EuPtCa$_{3}$ [I4mm, no. 107] by ML-r2SCAN+U → θ$_{CW}$ 12 K
TaMnFeGe [F-43m, no. 216] by ML-r2SCAN → electron polaron coupling constant α 0.248
K$_{2}$Ag$_{2}$SiS$_{4}$ [Fddd, no. 70] by ML-r2SCAN → transverse sound velocity 1.83 km s⁻¹
CaMgPt2Ga [I-4m2] by ML-r2SCAN → bulk resistivity × electron mean free path 13.5 ×10⁻¹⁶ Ω m²